Machine-learning estimates, not calculations

* BaMg2Sb2(0001) on top of BaTe3(101): ML-r²SCAN+rVV10 work of separation (WoS) 0.62 J/m^2
* Ru(0001) on top of LiPd(0001): ML-r²SCAN+rVV10 work of separation (WoS) 3.81 J/m^2
* SrMg(100) on top of Li2ZrF6(10-10): ML-r²SCAN+rVV10 (remark: this method failed a lab check: work of separation) work of separation (WoS) 0.37 J/m^2
* P63/mmc Ti2GaC(0001) on Pn-3m SiC2N4(111): ML-r²SCAN+rVV10 (remark: this method failed a lab check: work of separation) work of separation (WoS) 2.56 J/m^2
* CaGeN2(110) on top of AlAs(110): ML-r²SCAN+rVV10 work of separation (WoS) 1.04 J/m^2
* Cmcm ZrGe2(010) on Fm-3m SrS(100): ML-r²SCAN+rVV10 (remark: this method failed a lab check: work of separation) work of separation (WoS) 0.7 J/m^2
* Cmc21 MoP2(010) on Cmc21 Ge2ON2(010): ML-r²SCAN+rVV10 (remark: this method failed a lab check: work of separation) work of separation (WoS) 2.36 J/m^2
* AgScSe2(10-10) on top of Bi2GeTe4(0001): ML-r²SCAN+rVV10 work of separation (WoS) 0.28 J/m^2
* BiInO3(100) on top of rhombohedral BaTiO3(11-20): ML-r²SCAN+rVV10 work of separation (WoS) 2.26 J/m^2
* Cu6Sn5(100) on top of Ni3Si(110): ML-r²SCAN+rVV10 work of separation (WoS) 3.44 J/m^2
* Zr(0001) on top of B-terminated aluminium diboride-type MgB2(0001): ML-r²SCAN+rVV10 (remark: this method has passed no lab check, and failed one on pairs that react) interfacial cleavage energy 7.59 J/m^2
* Hf3Si2(110) on top of TiSi(001): ML-r²SCAN+rVV10 work of separation (WoS) 3.73 J/m^2